CsTiReN4 [R-3m] | ML-r²SCAN+rVV10 | bulk modulus 42.4 GPa